Machine-learning estimates, not calculations

Zn(0001)/Nb3Si(100) by ML-predicted r2SCAN+rVV10 => work of separation 3.05 J/m²
MgAl2Se4(0001)/GeS2(001) by ML-predicted r2SCAN+rVV10 => work of separation 0.19 J/m²
TaAs(001)/PbBrF(001) by ML-predicted r2SCAN+rVV10 (remark: this method failed a lab check: work of separation) => work of separation 1.56 J/m²
CaHCl(001)/AlP(110) by ML-predicted r2SCAN+rVV10 => work of separation 0.32 J/m²
Co2Si(001)/V(111) by ML-predicted r2SCAN+rVV10 => work of separation 5.63 J/m²
P6/mmm YSi2(11-20) on Pnma SrCaGe(001) by ML-predicted r2SCAN+rVV10 (remark: this method failed a lab check: work of separation) => work of separation 1.17 J/m²
PrB6(111)/PtTe(0001) by ML-predicted r2SCAN+rVV10 => work of separation 0.67 J/m²
I4/mcm TlInSe2(211) on R-3m RbSmO2(10-14) by ML-predicted r2SCAN+rVV10 => work of separation 0.65 J/m²
Mo3Ge(110)/NbTe4(100) by ML-predicted r2SCAN+rVV10 => work of separation 2.7 J/m²
quartz-type GeO2(0001) with a Cr(110) overlayer by ML-predicted r2SCAN+rVV10 (remark: this method failed a lab check: a work of adhesion's change between two substrates) => work of separation 1.66 J/m²
R3m NiS(10-11) on Fd-3m LiZn(111) by ML-predicted r2SCAN+rVV10 => work of separation 1.82 J/m²
BaO-terminated BaZrO3(001) with a Ca(111) overlayer by ML-predicted r2SCAN+rVV10 (remark: this method failed a lab check: a work of adhesion's change between two substrates) => work of separation 0.85 J/m²